Predictions of a model fitted to DFT (not first-principles results)

Sb8Se3S9 (P-1), N on Se's site, in the growth that favours it most
functional: ML-r2SCAN+rVV10 with HSE06 band edges
remark: further charges may be stable
formation energy (EF = Eg/2): 2.3 eV

β-Al0.75In0.5Ga0.75O3/β-Ga2O3 on β-Al0.25Ga1.75O3(010)
functional: an ML model of a dielectric-dependent hybrid + SOC
remark: this method failed a lab check
conduction band offset (β-Ga2O3 relative to β-Al0.75In0.5Ga0.75O3): 0.1 eV

amorphous Ga7As11Te82
functional: an ML model of a learned potential
mass density: 5.6 g/cm³

InY2SbO7 (#74), at T = 300 K
functional: ML-r2SCAN+U
isotopically pure lattice thermal conductivity: 2.7 W m⁻¹ K⁻¹

interface between a-Ti0.7Ga0.3O1.85 and 4H-SiC
functional: ML-r2SCAN with hybrid band edges
remark: a learned potential made the glass; this method failed a lab check
conduction-edge offset (Ti0.7Ga0.3O1.85 relative to 4H-SiC): -0.2 eV

Cu2Ta2O7 (P-1), (001) surface
functional: an ML model of the study of adsorption in HSE06+D4 (starting from r2SCAN's structures)
H adsorption energy (HSE06+D4): -0.9 eV

Zr2Sc2Ba5O11F2 (#139)
functional: ML-r2SCAN
bulk modulus B: 120 GPa

Pt3Zn/3C-SiC (110)
functional: ML-r2SCAN with HSE06 band edges
remark: this method failed a lab check
ΦBn: 0.7 eV

trinickel tetraselenide (Ni3Se4) (#176), (21-30)-oriented surface
functional: an ML model of the study of adsorption in HSE06+D4 (starting from r2SCAN's structures)
energy of adsorption of CO from the D4-corrected HSE06 hybrid functional: -1.0 eV

Te-Ga-As glass (27 at.% Ga and 23 at.% As, balance Te)
functional: ML-HSE06
remark: a learned potential made the glass
estimated band gap excluding tail states: 1.6 eV

Mg3Ta2Nb4O18 (P21)
functional: ML-HSE06
static dielectric constant: 30

In0.8125Ga0.1875As0.375P0.625/Hg0.25Mg0.75S0.3125Se0.6875 on In0.875Al0.125P(001)
functional: ML-HSE06 + SOC
remark: this method failed a lab check
conduction band offset (Hg0.25Mg0.75S0.3125Se0.6875 relative to In0.8125Ga0.1875As0.375P0.625): 0.2 eV